Estimates, from a fitted model

# ML-estimated second-order elastic constant C12 [GPa]; ML-estimated Debye temperature [K]; ML-estimated formation enthalpy [eV/atom]; ML-estimated thermal conductivity [W/mK]
HfSi3 | 78 480 -0.46 26.0
Cu0.92Ag0.08AlSe2 | 57 270 -0.78 2.11
HoCo2Al2C | 86 430 -0.52 12.5
Ca2AlCd4As5 | 38.7 260 -0.65 1.45
TbOF | 100 410 -4.21 5.00
Fe0.34Mn0.66 | 76 440 -0.04 14.1
ordered Sc2MnAl1.5Ga0.5O7 | 140 630 -3.33 4.38
indium antimonate | 115 500 -1.81 29.7
ordered Rb0.5Na0.5H | 7.8 280 -0.26 2.45
Co5Si4 | 136 560 -0.45 14.4
Ca0.95Ba0.05O | 58 600 -3.26 10.3
BrO | 6.7 140 -0.07 2.15
MnFe | 93 450 -0.03 28.2
Pr2Ge2O7 | 83 420 -2.89 2.16
SrH2O2 | 29.1 340 -2.01 8.1
SbI5 | 6.4 99 -0.17 0.486
cubic Si0.3V0.7 (Im-3m) | 134 550 -0.50 10.2
Ta0.96W0.04 | 161 260 -0.02 43.4
Zr0.2Cu0.8 | 104 330 -0.14 23.7
ZrCoRh | 151 330 -0.55 12.9
FePdHBF9 | 16.8 260 -2.27 1.83
WNbV | 177 320 -0.04 50.0
Ta0.54Mo0.46 | 166 320 -0.18 91
Li0.6K0.4 | 5.3 170 -0.01 49.8
V3Cu | 97 430 0.00 10.7
SiHg2O4 | 85 230 -1.60 2.37
cubic Cs2AgScI6 (Fm-3m) | 12.3 120 -1.40 0.371
Co0.82Sn0.18 | 136 350 -0.01 27.3
tetragonal CaGa5Co (P4/mmm) | 37.8 360 -0.37 37.8
sodium erbium fluoride | 45.2 360 -4.00 4.20
Mn4Bi2O7 | 63 320 -1.71 2.03
O0.2Tb0.8 | 42.5 230 -1.25 7.6